Surrogate-model predictions

Formula, Method, Remark, Separation work [J/m²]
α-Ta(110) on top of rhombohedral LiTaO₃(112̄0), estimated r2SCAN+rVV10, this method failed a lab check: work of separation, 2.43
ε-Cu₁₅Si₄(110) on top of cubic Sc₂O₃(110), estimated r2SCAN+rVV10, this method failed a lab check: work of separation, 1.63
cubic SrSe(100) on top of α-CdP₂(010), estimated r2SCAN+rVV10, -, 0.47
trigonal SiO₂(101̄0) on top of orthorhombic BaSiN₂(010), estimated r2SCAN+rVV10, -, 1.15